Cd(10$\bar{1}$0) [P6$_{3}$/mmc]/ZnSb$_{2}$O$_{6}$(100) [P4$_{2}$/mnm] contact / ML-r²SCAN+rVV10 with HSE06 band edges (remark: this method failed a lab check) / E$_{c}$ − E$_{F}$ at the interface -0.38 eV
Fm-3m TiC(100) on Cmc21 Ge2ON2(110) / ML-r²SCAN+rVV10 with HSE06 band edges (remark: this method failed a lab check) / E$_{c}$ − E$_{F}$ at the interface 1.98 eV
WP$_{2}$(021) [Cmc2$_{1}$]/GdScO$_{3}$(001) [Pnma] contact, coincidence cell 2 / ML-r²SCAN+rVV10 with HSE06 band edges (remark: this method failed a lab check; 4f levels left out) / E$_{c}$ − E$_{F}$ at the interface 2.88 eV
Co$_{2}$MnSn(100) [Fm$\bar{3}$m]/Ga$_{2}$Te$_{5}$(101) [I4/m] contact / ML-r²SCAN+rVV10 with HSE06 band edges (remark: this method failed a lab check) / E$_{c}$ − E$_{F}$ at the interface 0.71 eV
Ag(111) [Fm$\bar{3}$m]/Nb$_{2}$O$_{5}$(100) [C2/c] contact / ML-r²SCAN+rVV10 with HSE06 band edges (remark: this method failed a lab check) / E$_{c}$ − E$_{F}$ at the interface 0.12 eV
PdHg(101) [P4/mmm]/ZnGeP$_{2}$(101) [I$\bar{4}$2d] contact / ML-r²SCAN+rVV10 with HSE06 band edges (remark: this method failed a lab check) / E$_{c}$ − E$_{F}$ at the interface 1.23 eV
Ca(100) [Fm$\bar{3}$m]/Ba$_{2}$HfS$_{4}$(001) [I4/mmm] contact / ML-r²SCAN+rVV10 with HSE06 band edges (remark: this method failed a lab check) / E$_{c}$ − E$_{F}$ at the interface -0.93 eV
NiAl(110) [Pm$\bar{3}$m]/KPrS$_{2}$(0001) [R$\bar{3}$m] contact / ML-r²SCAN+rVV10 with HSE06 band edges (remark: this method failed a lab check; 4f levels left out) / E$_{c}$ − E$_{F}$ at the interface 2.84 eV
Ag(110) [Fm$\bar{3}$m]/PbS(100) [Fm$\bar{3}$m] contact / ML-r²SCAN+rVV10 with HSE06 band edges (remark: this method failed a lab check) / E$_{c}$ − E$_{F}$ at the interface -0.22 eV
Ir$_{4}$Si$_{5}$(100) [P2$_{1}$/m]/CsF(110) [Fm$\bar{3}$m] contact / ML-r²SCAN+rVV10 with HSE06 band edges (remark: this method failed a lab check) / E$_{c}$ − E$_{F}$ at the interface 1.72 eV
C(0001) [P6$_{3}$/mmc]/Al$_{4}$C$_{3}$(0001) [R$\bar{3}$m] contact / ML-r²SCAN+rVV10 with HSE06 band edges (remark: this method failed a lab check) / E$_{c}$ − E$_{F}$ at the interface 1.60 eV
RuAl(110) [Pm$\bar{3}$m]/TlInTe$_{2}$(100) [I4/mcm] contact / ML-r²SCAN+rVV10 with HSE06 band edges (remark: this method failed a lab check) / E$_{c}$ − E$_{F}$ at the interface 0.14 eV
Cmcm ScSi(010) on Pmn21 Cu2HgSiSe4(010) / ML-r²SCAN+rVV10 with HSE06 band edges (remark: this method failed a lab check) / E$_{c}$ − E$_{F}$ at the interface 0.13 eV
Ni$_{2}$Si(100) [Pnma]/BAs(111)B [F$\bar{4}$3m] contact / ML-r²SCAN+rVV10 with HSE06 band edges (remark: this method failed a lab check) / E$_{c}$ − E$_{F}$ at the interface 1.51 eV
YMg(100) [Pm$\bar{3}$m]/ZnO$_{2}$H$_{2}$(001) [P2$_{1}$2$_{1}$2$_{1}$] contact / ML-r²SCAN+rVV10 with HSE06 band edges (remark: this method failed a lab check) / E$_{c}$ − E$_{F}$ at the interface 0.48 eV
NbPd$_{3}$(112) [I4/mmm]/K$_{3}$Sb(10$\bar{1}$1) [P6$_{3}$/mmc] contact / ML-r²SCAN+rVV10 with HSE06 band edges (remark: this method failed a lab check) / E$_{c}$ − E$_{F}$ at the interface -0.20 eV
Re(0001) [P6$_{3}$/mmc]/HfO$_{2}$(001) [P4$_{2}$/nmc] contact / ML-r²SCAN+rVV10 with HSE06 band edges (remark: this method failed a lab check) / E$_{c}$ − E$_{F}$ at the interface 1.86 eV
Re(10$\bar{1}$0) [P6$_{3}$/mmc]/LaVO$_{4}$(010) [P2$_{1}$/c] contact / ML-r²SCAN+rVV10 with HSE06 band edges (remark: this method failed a lab check) / E$_{c}$ − E$_{F}$ at the interface 0.78 eV
PdCoO$_{2}$(0001) [R$\bar{3}$m]/ZnPtF$_{6}$(12$\bar{3}$2) [R$\bar{3}$] contact / ML-r²SCAN+rVV10 with HSE06 band edges (remark: this method failed a lab check) / E$_{c}$ − E$_{F}$ at the interface 1.31 eV
CoSn$_{2}$(110) [I4/mcm]/Ba$_{3}$SiO$_{5}$(001) [I4/mcm] contact / ML-r²SCAN+rVV10 with HSE06 band edges (remark: this method failed a lab check) / E$_{c}$ − E$_{F}$ at the interface 2.94 eV
NiAl(111) [Pm$\bar{3}$m]/ScSe(0001) [R3m] contact / ML-r²SCAN+rVV10 with HSE06 band edges (remark: this method failed a lab check) / E$_{c}$ − E$_{F}$ at the interface 0.78 eV
Nb$_{2}$Se(001) [C2/m]/FeAs$_{2}$(101) [Pnnm] contact / ML-r²SCAN+rVV10 with HSE06 band edges (remark: this method failed a lab check) / E$_{c}$ − E$_{F}$ at the interface 0.76 eV
NbN(10$\bar{1}$0) [P$\bar{6}$m2]/GaN(110) [F$\bar{4}$3m] contact / ML-r²SCAN+rVV10 with HSE06 band edges (remark: this method failed a lab check) / E$_{c}$ − E$_{F}$ at the interface 1.11 eV
SrRuO$_{3}$(100) [Pnma]/SrS(100) [Fm$\bar{3}$m] contact / ML-r²SCAN+rVV10 with HSE06 band edges (remark: this method failed a lab check) / E$_{c}$ − E$_{F}$ at the interface 1.82 eV
Ir(100) [Fm$\bar{3}$m]/AlPO$_{4}$(0001) [P3$_{1}$21] contact / ML-r²SCAN+rVV10 with HSE06 band edges (remark: this method failed a lab check) / E$_{c}$ − E$_{F}$ at the interface 3.52 eV
Pm-3m VRh3(110) on C2/c Nb2O5(100) / ML-r²SCAN+rVV10 with HSE06 band edges (remark: this method failed a lab check) / E$_{c}$ − E$_{F}$ at the interface 0.56 eV
Pt(110) [Fm$\bar{3}$m]/CaSO$_{4}$(001) [Cmcm] contact / ML-r²SCAN+rVV10 with HSE06 band edges (remark: this method failed a lab check) / E$_{c}$ − E$_{F}$ at the interface 4.53 eV
Nb$_{5}$N$_{6}$(10$\bar{1}$0) [P6$_{3}$/mcm]/GaSb(110) [F$\bar{4}$3m] contact / ML-r²SCAN+rVV10 with HSE06 band edges (remark: this method failed a lab check) / E$_{c}$ − E$_{F}$ at the interface 0.51 eV
PdCoO$_{2}$(0001) [R$\bar{3}$m]/ZrS$_{2}$(0001) [P$\bar{3}$m1] contact / ML-r²SCAN+rVV10 with HSE06 band edges (remark: this method failed a lab check) / E$_{c}$ − E$_{F}$ at the interface 0.25 eV
TiSi$_{2}$(111) [Fddd]/AlGaN$_{2}$(010) [Pmc2$_{1}$] [wurtzite (10-10)] contact / ML-r²SCAN+rVV10 with HSE06 band edges (remark: this method failed a lab check) / E$_{c}$ − E$_{F}$ at the interface 1.62 eV
MgCu$_{2}$(100) [Fd$\bar{3}$m]/CoAsS(010) [Pca2$_{1}$] contact / ML-r²SCAN+rVV10 with HSE06 band edges (remark: this method failed a lab check) / E$_{c}$ − E$_{F}$ at the interface 0.83 eV
P4/mmm CoPt(101) on Fm-3m Xe(111) / ML-r²SCAN+rVV10 with HSE06 band edges (remark: this method failed a lab check) / E$_{c}$ − E$_{F}$ at the interface 3.35 eV